Estimated by a model fitted to DFT

Crystal & Symmetry & Case & Method & Remark & Result \\
\hline
zincite (ZnO) & - & complex of an interstitial Zn atom and Zr on the Zn sublattice at nearest-neighbour separation & ML-HSE06 & - & fixed-charge binding energy for Zr_Zn(+2) + Zn_i(+2) + 2 e⁻ → Zr_Zn–Zn_i(+2) -0.63 eV \\
beta-Si3N4 & P63/m & nearest-neighbour pair of Si at a site normally held by N and substitutional Sr on the Si site & estimated HSE06 & - & pair binding energy (Si_N(+1) + Sr_Si(+1) → Si_N–Sr_Si(+2)) 4.68 eV \\
theta-Al2O3 & - & Na replacing an Al atom next to Te substituting for O & ML-HSE06 & shallow levels aren't counted & position of the -1/-2 level above the VBM 3.22 eV \\
monoclinic HfO2 & P21/c & Mg_Hf substitution paired with a manganese atom at an interstitial site & ML-HSE06 & - & binding energy (attraction positive) for Mg_Hf(-2) + Mn_i(+3) → Mg_Hf–Mn_i(+1) 2.66 eV \\
monoclinic ZrO2 & P21/c & W-on-Zr substitution adjacent to the H_i defect & surrogate HSE06 & shallow levels aren't counted & transition level above valence band (+1/0) 3.62 eV \\
diamond (carbon) & - & N on a lattice site complexed with vanadium at an interstitial site & estimated HSE06 & - & complex binding energy (N$_{C}^{0}$ + vanadium$_{i}^{+}$ -> (N$_{C}$–vanadium$_{i}$)$^{+}$, > 0 is attractive) 3.05 eV \\
anatase TiO2 & I41/amd & Mg substituting for Ti adjacent to the Ca-on-Ti substitution & estimated HSE06 & - & binding energy (positive if they attract) (Ca_Ti(0) + Mg_Ti(0) → Ca_Ti–Mg_Ti(0)) 0.76 eV \\
diamond cubic Si & Fd-3m & As substituting for Si in the first coordination shell of Ag on the Si sublattice & surrogate HSE06 & - & stabilization energy of the pair in Ag_Si(-1) + As_Si(+1) → Ag_Si–As_Si(0) 1.06 eV \\
h-BN & P63/mmc & C_N-Re_B complex & estimated HSE06 & - & complex binding energy, C_N(0) + Re_B(+1) → C_N–Re_B(+1) 3.16 eV \\
GaP & - & Zr interstitial in charge state +2, zinc-blende & ML-predicted r2SCAN & - & hopping barrier for long-range diffusion 1.7 eV \\
hexagonal GaN & - & 1NN complex of W occupying one Ga site with Cl occupying one N site & ML-predicted HSE06 & shallow levels aren't counted & ε(+4/+3) above the valence band maximum 0.89 eV \\
wurtzite AlN & P63mc & Fe on Al's site next to interstitial H & ML-HSE06 & - & reaction energy gain for Fe_Al(-1) + H_i(+1) → Fe_Al–H_i(0) 1.68 eV \\
4H-SiC & - & Hf_i with charge +2 & ML-estimated HSE06 & - & energy barrier for diffusion (excluding formation) 2.31 eV \\
bulk 2H-WSe2 & - & first-neighbour pair formed by Ga substituting for Se and an interstitial Cr atom & ML-predicted HSE06 & shallow levels aren't counted & +1/0 level relative to the VBM 0.54 eV \\
MgO & Fm-3m & nearest-neighbor pair of N substituting for O and C in place of one O atom & ML-estimated HSE06 & - & neutral complex dissociation energy 1.82 eV \\
BAs & F-43m & interstitial tantalum diffusion, zinc-blende, charge +3 & surrogate r2SCAN & - & rate-limiting migration barrier 2.73 eV \\
diamond-cubic Ge & Fd-3m & P on Ge's site next to interstitial Fe & ML-HSE06 & shallow levels aren't counted & +2/+1 ionization level above the VBM 0.14 eV \\
zinc-blende CdTe & - & interstitial Fe next to an extra, interstitial Li atom & estimated HSE06 & - & binding energy of the complex formed via Fe_i(+2) + Li_i(+1) → Fe_i–Li_i(+3) -0.48 eV \\
HfZrO4 & Pc & single Zr atom replacing Hf and the Hf vacancy on neighbouring sites, an ordered alloy & ML-predicted HSE06 & - & pair binding energy for a Fermi level at mid-gap 0.14 eV \\
ZnTe & F-43m & interstitial chromium diffusion, zinc-blende, charge +2 & surrogate HSE06 & - & migration enthalpy 0.71 eV \\
2H-MoS2 & P63/mmc & Ni atom occupying a Mo site beside a Cl atom occupying a S site & ML-predicted HSE06 & - & binding energy (positive if they attract) (between neutral defects) 1.4 eV \\
c-In2O3 & - & F on O's site next to Ga on O's site & estimated HSE06 & shallow levels aren't counted & energy of the +2/+1 transition above the valence band top 1.81 eV \\
ceria (CeO2) & Fm-3m & nearest-neighbor pair of a Be atom at an interstitial site and I in place of one O atom & surrogate HSE06 & - & energy released by the reaction I_O(-1) + Be_i(0) → I_O–Be_i(-1) 0.51 eV \\
α-quartz GeO2 & - & Sr on the Ge sublattice adjacent to a vacant Ge site & ML-HSE06 & - & neutral complex dissociation energy 3.91 eV \\